{"compound": "Ir2 Pt1 Zn9", "space_group": "P4/mmm, #123", "method": "ML-DFT-r2SCAN", "plasma energy ħω_p [eV]": 5.60}
{"compound": "Co26 Nb9 Rh3 S30", "space_group": "P-31m, #162", "method": "ML-r2SCAN+rVV10", "plasma energy ħω_p [eV]": 0.96}
{"compound": "B2 Ga2 Sc1", "space_group": "Fddd, #70", "method": "ML-DFT-r2SCAN", "plasma energy ħω_p [eV]": 4.50}
{"compound": "O4 Se3 Sn1 Y3", "space_group": "I4/m, #87", "method": "ML-DFT-r2SCAN", "plasma energy ħω_p [eV]": 2.57}